Neural-network predictions for possibly hypothetical materials (not first-principles results):

With ML-r2SCAN and r2SCAN+rVV10, we obtain for Ca$_{6}$AlSb$_{3}$P$_{2}$ (space group P$\bar{3}$1c, no. 163) a static permittivity of 15.9.
With ML-r2SCAN and r2SCAN+rVV10, we obtain for GaCsSb4 (space group Pnma, orthorhombic) a static permittivity of 14.5.
Calculations on Cu$_{3}$POSe$_{3}$ (space group P2$_{1}$/m, no. 11) with ML-r2SCAN0 yield a static permittivity of 9.5.
With ML-r2SCAN+U and HSE06, we obtain for Rb$_{4}$Cr$_{2}$O$_{5}$ (space group C2/c, no. 15) a static permittivity of 8.5.
With ML-r2SCAN+U and HSE06, we obtain for Rb2NiO2 (space group I4/mmm) a static permittivity of 6.38.
With ML-r2SCAN meta-GGA, we obtain for NaYbMo$_{2}$O$_{8}$ (space group P2$_{1}$2$_{1}$2$_{1}$, no. 19) a static permittivity of 11.8.
Calculations on Li$_{2}$In$_{2}$Ga$_{2}$PdF$_{12}$ (space group P2$_{1}$2$_{1}$2$_{1}$, no. 19) with ML-r2SCAN and HSE06 yield a static permittivity of 10.6.
With ML-r2SCAN+U and HSE06, we obtain for Mn$_{7}$Fe$_{5}$Pb$_{6}$O$_{21}$ (space group Pnma, no. 62) a static permittivity of 28.3.